According to ML-r²SCAN with HSE06 band edges, an iodine-on-oxygen substitution (IO) in AgSr5O6 [C2/m] (remark: further charges may be stable) has a donor level (0/+) above Ev of 1.47 eV. According to ML-HSE06 hybrid DFT, an indium-on-zinc substitution (InZn) in ordered ZnGeAs1.5P0.5 [C2] (remark: further charges may be stable) has a donor level (0/+) above Ev of 1.36 eV.